formula & space group & case & theory & activation energy for migration [eV] \\
\hline
AlNbO$_{3}$ & #150 & Al diffusion via vacancies, ion charge: 2, path: the easiest & ML-HSE06 on a learned potential's paths & 1.60 \\
La$_{2}$YB$_{3}$O$_{9}$ & #15 & B diffusion via vacancies, ion charge: 2, path: the easiest & ML-r2SCAN on a learned potential's paths & 1.87 \\
Ra$_{2}$CuO$_{3}$ & #71 & Ra diffusion via vacancies, ion charge: 2, path: the easiest & ML-r2SCAN on a learned potential's paths & 1.38 \\
MgAl$_{3}$ & #139 & diffusion of interstitial Al, path: the easiest & ML-r2SCAN on a learned potential's paths & 0.16 \\
Al$_{2}$ZrO$_{5}$ & #59 & Al diffusion via vacancies, ion charge: 1, path: the easiest & ML-HSE06 on a learned potential's paths & 1.37 \\
Sc$_{3}$PdC & #74 & C diffusion via vacancies, path: the easiest & ML-r2SCAN on a learned potential's paths & 2.51 \\
TbGeSe$_{3}$ & #148 & Se diffusion via vacancies, ion charge: 1, path: the easiest & ML-HSE06 on a learned potential's paths & 1.30 \\
SrLu$_{2}$O$_{6}$ & #162 & diffusion of interstitial O, path: the easiest & ML-r2SCAN on a learned potential's paths & 1.27 \\
Ca$_{4}$Hf$_{3}$SiAs$_{8}$S$_{24}$ & #2 & As diffusion via vacancies, ion charge: 1, path: the easiest & ML-r2SCAN+rVV10 on a learned potential's paths & 1.07 \\
gallium vanadate (GaVO$_{4}$) & #12 & Ga diffusion via vacancies, ion charge: 3, path: the easiest & ML-r2SCAN on a learned potential's paths & 1.30 \\
Pt & Fm-3m & Pt migration by the interstitial mechanism, path: the easiest & ML-r2SCAN on a learned potential's paths & 0.68 \\
Mg2Be3SeS4 & I-4m2 & Be migration by the vacancy mechanism, charge: 2, path: the easiest & ML-r2SCAN+rVV10 on a learned potential's paths & 1.16 \\
Sc$_{2}$MnSn$_{2}$ & #12 & Sn diffusion via vacancies, path: the easiest & ML-r2SCAN on a learned potential's paths & 0.87 \\
Sb$_{2}$Ti$_{2}$O$_{7}$ & #227 & Ti diffusion via vacancies, ion charge: 3, path: the easiest & ML-HSE06 on a learned potential's paths & 2.01 \\
ordered Hg$_{0.5}$Cd$_{0.5}$Te & #115 & diffusion of interstitial Cd, ion charge: 2, path: the easiest & ML-HSE06 on a learned potential's paths & 0.53 \\
Dy$_{2}$RhCu & #225 & Dy diffusion via vacancies, path: the easiest & ML-r2SCAN on a learned potential's paths & 0.77 \\
Sc$_{3}$PtO & #63 & diffusion of interstitial O, path: the easiest & ML-r2SCAN on a learned potential's paths & 1.44 \\
ScSb$_{3}$O$_{9}$ & #11 & Sc diffusion via vacancies, ion charge: 3, path: the easiest & ML-r2SCAN on a learned potential's paths & 3.33 \\
Ag$_{2}$MnTeO$_{6}$ & #74 & Te diffusion via vacancies, ion charge: 3, path: the easiest & ML-r2SCAN+U on a learned potential's paths & 2.29 \\
SrMo(PO$_{4}$)$_{2}$ & #2 & P diffusion via vacancies, ion charge: 2, path: the easiest & ML-HSE06 on a learned potential's paths & 1.96 \\
Fe2Al3Si & Fd-3m & Al migration by the interstitial mechanism, path: the easiest & ML-r2SCAN on a learned potential's paths & 1.02 \\
H$_{18}$C$_{18}$N$_{2}$O$_{3}$ & #12 & N diffusion via vacancies, ion charge: 3, path: the easiest & ML-r2SCAN on a learned potential's paths & 1.25 \\
Zn$_{2}$O(CN$_{2}$) & #156 & N diffusion via vacancies, ion charge: 2, path: the easiest & ML-r2SCAN on a learned potential's paths & 1.09 \\
magnesium cyanamide (MgCN$_{2}$) & #122 & Mg diffusion via vacancies, ion charge: 2, path: the easiest & ML-r2SCAN on a learned potential's paths & 0.73 \\
NiTiN$_{2}$ & #122 & Ni diffusion via vacancies, ion charge: 2, path: the easiest & ML-HSE06 on a learned potential's paths & 1.27 \\
strontium orthogermanate (Sr$_{2}$GeO$_{4}$) & #64 & Sr diffusion via vacancies, ion charge: 2, path: the easiest & ML-HSE06 on a learned potential's paths & 1.44 \\
yttrium monoselenide (YSe) & #225 & diffusion of interstitial Se, path: the easiest & ML-r2SCAN on a learned potential's paths & 0.28 \\
NaSr$_{3}$NbO$_{6}$ & #167 & O diffusion via vacancies, ion charge: -2, path: the easiest & ML-r2SCAN on a learned potential's paths & 0.79 \\
Li$_{2}$Ho$_{2}$B$_{2}$TeO$_{10}$ & #14 & diffusion of interstitial Li, ion charge: 1, path: the easiest & ML-r2SCAN on a learned potential's paths & 0.34 \\
Ba$_{7}$Rh$_{3}$ & #186 & Ba diffusion via vacancies, path: the easiest & ML-r2SCAN on a learned potential's paths & 0.41 \\
titanium monosilicide (TiSi) & #63 & Si diffusion via vacancies, path: the easiest & ML-r2SCAN on a learned potential's paths & 0.62 \\
CeTi$_{3}$N$_{4}$ & #221 & N diffusion via vacancies, path: the easiest & ML-r2SCAN on a learned potential's paths & 2.01 \\